Estimates from a network trained on simulations (not calculations)

With ML-r²SCAN+rVV10, we obtain for a neutral yttrium vacancy in YS₂H₂I in P2₁/m, #11 (Y-rich growth conditions) a defect formation energy of 8.31 eV. Calculations on monolayer gallium(II) sulfide contacted by nickel disilicide (110) with ML-r²SCAN+rVV10 yield a unrelaxed work of separation of 0.31 J/m². Calculations on ordered BaIn₀.₇₅Ga₀.₂₅ in Pmm2, #25 with ML-r2SCAN (remark: without LO-TO splitting) yield a top optical phonon of 152 cm⁻¹. Calculations on a (001)-oriented TcMo₄GeB₂ surface in I4/mcm, #140 with ML-r2SCAN yield a surface energy of 2.36 J/m². With ML-HSE06, we obtain for oxygen-site silver in calcium tetraborate in Pmn2₁, #31 (remark: further charges may be stable) a transition level above valence band (0/-1) of 4.64 eV. With ML-r²SCAN+rVV10, we obtain for a (110)-oriented MgLiK₂Cl₅ surface in P4̄3m, #215 an ionization potential of 6.96 eV. With ML-HSE06, we obtain for cadmium-site indium in ordered Mg₀.₂₅Cd₀.₇₅Te in Amm2, #38 (remark: further charges may be stable) a transition level above valence band (+1/0) of 1.89 eV. With ML-r²SCAN with HSE06 band edges, we obtain for a barium-on-aluminum antisite defect in Sn₅Al₄Ba₂O₁₈ in Cccm, #66 (remark: further charges may be stable) a transition level above valence band (0/-1) of 1.89 eV. With ML-r²SCAN+rVV10, we obtain for an orthorhombic calcium manganite (010)/rhombohedral KErS₂(0001) stack (remark: this method failed a lab check) a work of separation of 0.82 J/m². With ML-r²SCAN with HSE06 band edges, we obtain for platinum ditelluride deposited on c-BN(001) (remark: this method failed a lab check) an electron barrier of 3.22 eV. Calculations on a tin vacancy in ordered SnTe₀.₂₅Se₁.₇₅ in R3m, #160 with ML-HSE06 (remark: further charges may be stable) yield a transition level above valence band (0/-1) of 0.69 eV. Calculations on CaPtO2 in C2/m with ML-r2SCAN yield an electronic permittivity by r2SCAN of 5.54. With ML-r2SCAN, we obtain for AgSi15Te8S8 in P1 a shear modulus of 14.6 GPa. Calculations on Al₁₀Pu₆Si₁₃ in Cmce, #64 with ML-r2SCAN yield a bulk modulus of 89 GPa. Calculations on a rhombohedral sodium azide (011̄2)/cubic TmTl(100) stack, lattice match 3 with ML-r²SCAN+rVV10 (remark: this method failed a lab check) yield a work of separation of 1.91 J/m². Calculations on Sr₆Ge₂O₉Te in Fm3̄m, #225 with ML-HSE06 yield a predicted band gap of 3.18 eV.